Calculated results with some random noise added

compound, symmetry, case, theory, remark, result
theta-Al2O3, -, defect pair of a nitrogen atom occupying an oxygen lattice site and a gallium atom occupying an aluminum lattice site, approximate hybrid DFT (HSE06), -, binding energy (positive if they attract) (Ga_Al(0) + N_O(+1) → Ga_Al–N_O(+1)) 0.08 eV
HfSiO4, I41/amd, Al on Si's site next to Y on Hf's site, approximate hybrid DFT (HSE06), the host may rearrange around Al_Si–Y_Hf(+1), binding energy (positive if they attract) (Fermi level at the valence band's top) 0.58 eV
alpha-quartz SiO2, P3221, As on Si's site next to S on O's site, approximate hybrid DFT (HSE06), -, binding energy (positive if they attract) (Fermi level at mid-gap) 0.82 eV
zinc-blende GaP, -, defect pair of a phosphorus vacancy and a tellurium atom occupying a phosphorus lattice site, approximate hybrid DFT (HSE06), Te_P–v_P can rearrange into a lower defect; v_P(-3) can rearrange into a lower defect; v_P can rearrange into a lower defect; a lower state of v_P(-3) may be missing, binding energy (positive if they attract) (Fermi level at the conduction band's bottom) 0.22 eV
monoclinic HfO2, P21/c, defect pair of a tungsten atom occupying a hafnium lattice site and a strontium atom occupying a hafnium lattice site, approximate hybrid DFT (HSE06), the host may rearrange around Sr_Hf(0), binding energy (positive if they attract) (between neutral defects) 5.23 eV
wurtzite AlN, P63mc, defect pair of a nitrogen vacancy and a lithium atom occupying an aluminum lattice site, approximate hybrid DFT (HSE06), -, binding energy (positive if they attract) (Li_Al(-2) + v_N(+1) → Li_Al–v_N(-1)) 2.46 eV
monoclinic InGaZnO4, P2/m, "defect pair of a nitrogen atom occupying an oxygen lattice site and antisite gallium on the zinc sublattice, an ordered alloy", approximate hybrid DFT (HSE06), -, binding energy (positive if they attract) (Ga_Zn(+1) + N_O(0) → Ga_Zn–N_O(+1)) 0.15 eV
β-Ga2O3, C2/m, Be on Ga's site next to a vacancy of Ga, approximate hybrid DFT (HSE06), Be_Ga–v_Ga can rearrange into a lower defect; v_Ga can rearrange into a lower defect, binding energy (positive if they attract) (Be_Ga(-1) + v_Ga(-1) → Be_Ga–v_Ga(-2)) 0.07 eV